Estimates, from a fitted model

# ML-estimated coefficient of linear thermal expansion [10⁻⁶ K⁻¹]; ML-estimated Young's modulus [GPa]; ML-estimated highest Raman-active frequency [cm⁻¹]; ML-estimated room-temperature thermal conductivity [W/mK]
O4Se4Te 22 32.7 648 1.32
Cd2F 26 51 231 38.1
Pd3PtSeS6 7.5 71 384 9.8
Na0.85K0.15BF4 28 23.9 1065 2.75
Rb3P5S9 31 18.4 546 1.33
Tl6As 25 18.0 121 9.8
Ca4HoFe3O10 10 152 709 3.74
Zn0.33Mg0.67Sb2S4 15 42.8 373 0.90
Ba2MoO5 14 88 870 1.64
Mn0.2Zn0.8O 4.3 105 584 10.6
NaNd(WO4)2 11 97 921 2.47
Zn8Ga16Si30 10 119 405 5.5
Nb0.82Mo0.18 (Im-3m) 7.2 119 231 48.7
KEr(TeO4)2 (C2/c) 11 102 823 2.84
CaGePbO5 9 118 783 3.05
BaTb2O4 11 152 587 1.98
HfW1.96V0.04O8 -9 88 1040 3.84
MgMnRe2As2O12 7.7 97 993 2.57
ruthenium(III) oxide (Ru2O3) 7.2 255 653 26.0
Mn0.8Zn0.2O 11 144 437 5.4
ScInRe2N 7.9 259 541 13.5
YBiSe2O 15 75 433 1.50
Zr3GeC2 7.5 282 600 27.0
CuP2O4 15 44.5 1162 3.04
CuIn0.9Al0.1Se2 9 60 299 3.22
Nb0.9Hf1.1O3 6.1 241 700 5.6
Al6P (R-3m) 14 106 416 33.8
V0.5Pd0.5 (Im-3m) 10 227 247 34.5
Ce3Si2 13 77 292 1.42
Ba3O4 16 72 571 1.31
strontium lutetium oxide (SrLu2O4) 11 177 634 2.58
Gd2TeAsPd 13 88 207 2.96